{"compound": "SrYAuSe3", "space_group": "Fmmm", "method": "ML-DFT-HSE06", "sub-bandgap reflectance": 0.205}
{"compound": "ZnSnHgPb5S8", "space_group": "C2/m", "method": "ML-r2SCAN and r2SCAN+rVV10", "sub-bandgap reflectance": 0.304}
{"compound": "KLi7Ga4Bi4O24", "space_group": "P31m", "method": "ML-DFT-r2SCAN", "sub-bandgap reflectance": 0.116}
{"compound": "silver gallium selenide", "space_group": "P-4m2", "method": "ML-DFT-HSE06", "sub-bandgap reflectance": 0.208}
{"compound": "Ba6TeSe3O2", "space_group": "P1", "method": "ML-DFT-HSE06", "sub-bandgap reflectance": 0.136}
{"compound": "NaNbO(SeO3)2", "space_group": "P63mc", "method": "ML-DFT-r2SCAN", "sub-bandgap reflectance": 0.102}
{"compound": "rubidium hexabromoplatinate", "space_group": "Fm-3m", "method": "ML-r2SCAN and r2SCAN+rVV10", "sub-bandgap reflectance": 0.109}
{"compound": "Sb3TaO7", "space_group": "Pmma", "method": "ML-DFT-HSE06", "sub-bandgap reflectance": 0.142}
{"compound": "Ho(TeO3)F", "space_group": "P21/c", "method": "ML-DFT-HSE06", "sub-bandgap reflectance": 0.095}
{"compound": "Pr3Ge2S8I", "space_group": "C2", "method": "ML-DFT-HSE06", "sub-bandgap reflectance": 0.173}
{"compound": "GaCeO4", "space_group": "I41/acd", "method": "ML-DFT-HSE06", "sub-bandgap reflectance": 0.149}
{"compound": "Cu3AuO2", "space_group": "R-3m", "method": "ML-DFT-r2SCAN", "sub-bandgap reflectance": 0.232}
{"compound": "Ta2Tl3Fe5Ir3O26", "space_group": "P312", "method": "ML-DFT-HSE06", "sub-bandgap reflectance": 0.233}
{"compound": "Tl2Hg2SeBrCl7", "space_group": "P1", "method": "ML-DFT-HSE06", "sub-bandgap reflectance": 0.112}
{"compound": "Cu2V2S7", "space_group": "Fdd2", "method": "ML-DFT-HSE06", "sub-bandgap reflectance": 0.215}
{"compound": "SnTh2Se5", "space_group": "C2/c", "method": "ML-r2SCAN and HSE06", "sub-bandgap reflectance": 0.271}
{"compound": "Sc4N2O3", "space_group": "C2/m", "method": "ML-DFT-HSE06", "sub-bandgap reflectance": 0.152}
{"compound": "SrCa4Be2Zn2O9", "space_group": "Cc", "method": "ML-DFT-HSE06", "sub-bandgap reflectance": 0.086}
{"compound": "Ba3CuGeO6", "space_group": "C2/c", "method": "ML-r2SCAN and HSE06", "sub-bandgap reflectance": 0.097}
{"compound": "Ba5Ca3Se8", "space_group": "R-3m", "method": "ML-DFT-HSE06", "sub-bandgap reflectance": 0.140}
{"compound": "olivine-type Mg2SiSe4", "method": "ML-DFT-r2SCAN", "sub-bandgap reflectance": 0.166}
{"compound": "CsClF6", "space_group": "R-3m", "method": "ML-DFT-HSE06", "sub-bandgap reflectance": 0.0479}
{"compound": "molybdenum oxytetrachloride", "space_group": "Pnma", "method": "ML-r2SCAN and r2SCAN+rVV10", "sub-bandgap reflectance": 0.103}
{"compound": "Cr14MoO24", "space_group": "P-1", "method": "ML-DFT-r2SCAN", "sub-bandgap reflectance": 0.195}
{"compound": "In2AlAs3", "space_group": "I-4m2", "method": "ML-DFT-HSE06", "sub-bandgap reflectance": 0.270}
{"compound": "NaHfMnZnAs3", "space_group": "P1", "method": "ML-DFT-HSE06", "sub-bandgap reflectance": 0.277}
{"compound": "CsNdW2O8", "space_group": "C2/c", "method": "ML-DFT-r2SCAN", "sub-bandgap reflectance": 0.110}
{"compound": "MgTiCO5", "space_group": "Cmm2", "method": "ML-DFT-HSE06", "sub-bandgap reflectance": 0.093}
{"compound": "Ba2ScInS5", "space_group": "Cmc21", "method": "ML-DFT-HSE06", "sub-bandgap reflectance": 0.155}
{"compound": "Ca3Fe2O6", "space_group": "I4/mmm", "method": "ML-DFT-HSE06", "sub-bandgap reflectance": 0.119}
{"compound": "barium metavanadate", "space_group": "C2/m", "method": "ML-DFT-HSE06", "sub-bandgap reflectance": 0.093}
{"compound": "KNa3Mg4Ga4F24", "space_group": "P21/c", "method": "ML-DFT-r2SCAN", "sub-bandgap reflectance": 0.0297}